At the ML-HSE06 level, AlGa2Ag3Se6 in I-4 shows an electronic polarisability of 44.4 Å³ per formula unit.

At the ML-r²SCAN+U and PBEsol+U level, Ca6CoRu2O12 in C2/m shows an electronic polarisability of 43.2 Å³ per formula unit.

According to ML-HSE06, Y4O4Se3 in Amm2 has an electronic polarisability of 30.6 Å³ per formula unit.

According to ML-r²SCAN, KB2C2N5 in P1 has an electronic polarisability of 12.0 Å³ per formula unit.

According to ML-r²SCAN, AuZn2V2AlO9 in C2/c has an electronic polarisability of 25.1 Å³ per formula unit.

At the ML-r²SCAN+U level, Cu2Y2O5 in P42/m shows an electronic polarisability of 14.6 Å³ per formula unit.

According to ML-r²SCAN, Ba3KPOTe in I4mm has an electronic polarisability of 33.2 Å³ per formula unit.

According to ML-r²SCAN and r²SCAN+rVV10, Y3K3Sb4 in I-43d has an electronic polarisability of 60.6 Å³ per formula unit.